Surrogate-model predictions

wurtzite GaN, complex of Mg at a Ga site and an extra, interstitial Fe atom | estimated HSE06 | reaction energy gain for Mg_Ga(-1) + Fe_i(+2) → Mg_Ga–Fe_i(+1): 1.46 eV